Neither calculated nor measured, every value below is a machine-learned model's estimate of what the named method would find. Some random noise has been added.

Applied to As occupying one Si site at an interface site in the ZrSi/Si(110) stack (remark: an idealized interface), ML-estimated r2SCAN gives the interface segregation energy (referenced to the dopant inside the semiconductor, negative if the best interface site attracts it) as -0.8 eV.
For the Ir(111)/PtCoO2(01-12) (delafossite structure) interface with F at 7.2 atoms per nm² (remark: not checked against measurements), we find the ML-estimated r2SCAN work of separation after relaxation to be 0.1 J/m2.
Property: interfacial segregation energy (energy at the preferred interface site, taking the semiconductor interior as zero); system: an interface between Hf3Si2 (U3Si2 type) and Si(111) containing the Te-on-Si substitution (remark: an idealized interface); ML-estimated r2SCAN value: -1.8 eV.
Here the work of separation for the Cu(111)/Sr-ended cubic perovskite-type SrMoO3(001) interface with 3.8 atoms of H per square nanometre (remark: this method has passed no lab check, and failed one on pairs that react) is given by ML-estimated r2SCAN+rVV10 as about 1.36 J/m².
For Pd on the Ge sublattice paired with a single vanadium atom replacing Ge at nearest-neighbour distance in germanium, ML-estimated HSE06 gives the neutral binding energy (referenced to the two isolated neutral defects, positive if pairing is favoured) as 1.5 eV.
[ML-estimated r2SCAN] The interfacial segregation energy (energy at the preferred interface site, taking the semiconductor interior as zero) for the Ir2Si/Si(110) interface with Ni at an interstitial site (remark: an idealized interface) is -1.7 eV.
For an overlayer of Sn(100) on Ta-ended aluminium diboride-type TaB2(0001) with 1.3e15 atoms/cm² of C at the buried interface (remark: not checked against measurements), the relaxed separation work expected from ML-estimated r2SCAN is 0.78 J/m2.
Density functional theory with ML-estimated HSE06 puts the pairwise binding energy for Zn at an interstitial site in the first coordination shell of H occupying one S site in WS2 (P63/mmc) (remark: all defects neutral) at 1.58 eV.
[ML-estimated r2SCAN+rVV10] The work of separation (relaxed, with the impurity staying on whichever surface gives the lower energy) for Si-ended X1 oxyorthosilicate-type La2SiO5(010) covered first with 0.65 ML of S and then with Au(111) (remark: this method failed a lab check: a work of adhesion's change between two substrates) is 0.5 J/m2.
Result for the Hf4CuSi4 (relaxed from COD 7213544)/Si(001) heterointerface hosting the Ta_i defect (remark: an idealized interface), ML-estimated r2SCAN level, interfacial segregation energy: -3.1 eV.
Note that the ML-estimated HSE06 binding energy (neutral pair relative to its separate neutral parts, positive if bound) for the S_F substitutional defect with the Co_i defect as its nearest neighbour in CaF2 is about 6.3 eV.
The ML-estimated HSE06 functional places the binding energy of the added interstitial for a complex of one vacancy and two Be on adjoining lattice sites in Si (Fd-3m) with the Mn_i defect attached (remark: all defects neutral) at 2.2 eV.
In this work, the bulk-to-interface transfer energy (dopant energy at the best interface site minus that in the semiconductor) for an interstitial Mn atom at the interface that Ge(110) forms with Au (remark: an idealized interface) at the ML-estimated r2SCAN level is -1.71 eV.
For the solute segregation energy (energy with the dopant at its preferred interface site less that with it in the semiconductor) for the Ca/SiGe(001) interface with the Zr interstitial (remark: an idealized interface), the ML-estimated r2SCAN value is -0.8 eV.
The value we adopt for the ML-estimated HSE06 association energy (energy released on pairing, with all species neutral) of Pd on the Zn sublattice and one O atom in place of a host Se atom on neighbouring sites in ZnSe is 1.0 eV.
